Task: estimate the ML-r²SCAN result for the (11-20) surface of Nb5Al8Os6Pd2Rh3 in R3m.
Answer: electron work function 4.64 eV

Q: What does ML-HSE06 give for Ba1 O8 Ru1 V2 in P-3?
A: The predicted Eg is 1.78 eV.

Task: estimate the ML-r2SCAN+rVV10 result for C8H6N4 in P-1.
Answer: elastic shear modulus 5.6 GPa

Q: What does ML-r2SCAN+rVV10 with HSE06 band edges give for Pm-3n Nb3Pt(100) on Fddd Ag2SeO4(111) (remark: this method failed a lab check)?
A: The n-type Schottky barrier height is -0.01 eV.

Task: estimate the ML-r2SCAN+rVV10 result for the (1 1 1) Pb2 Te5 surface in Cmcm.
Answer: electron work function 4.64 eV

Q: What does ML-r²SCAN give for dilute-limit Co incorporation in fcc Cu?
A: The enthalpy of dissolution of the solute from its elemental form is 0.53 eV.

Task: estimate the ML-r2SCAN+rVV10 with HSE06 band edges result for the Zr3N4(100) (Pnma)/Ag3AsS4(110) (Pmn21) heterointerface.
Answer: VBO (Zr3N4 relative to Ag3AsS4) -0.17 eV

Task: estimate the ML-r2SCAN+U on a learned potential's paths result for O migration by the vacancy mechanism in Ba2VSi2O8 in P4bm (charge: -2, path: the easiest).
Answer: diffusion barrier 0.55 eV

Task: estimate the ML-r²SCAN result for a neutral V_O center in B2 Hf2 O7 in Fd-3m (O-rich).
Answer: formation energy 5.98 eV

Task: estimate the ML-r²SCAN result for Hf–In–O glass (21.4 at.% Hf, 14.3 at.% In and 64.3 at.% O) (remark: a learned potential made the glass).
Answer: static dielectric constant 18.1

Q: What does ML-r2SCAN+rVV10 give for ScAsS glass (atomic ratio Sc:As:S = 29:48:23) (remark: a learned potential made the glass)?
A: The density ρ is 4.16 g/cm^3.

Q: What does ML-HSE06 give for the (2 1 1) Ba2 S6 Sc1 Ta1 surface in P21/c (from the bulk band edges)?
A: The ionization potential (IP) is 6.45 eV.

Q: What does ML-r2SCAN+rVV10 give for Zr2InN(0001) (P63/mmc) grown on LaAlO3(110) (Pm-3m) (remark: this method failed a lab check)?
A: The ideal work of separation is 2.26 J/m².

Q: What does ML-r²SCAN give for the (001) surface of Sc2CSe in P4/nmm?
A: The surface energy is 0.39 J/m².

Q: What does ML-HSE06 give for F8 Rb6 Sr1 in Fm-3m?
A: The predicted Eg is 7.51 eV.

Task: estimate the ML-r²SCAN result for Cu4 Rb1 Ru4 in I4/m.
Answer: K0 100 GPa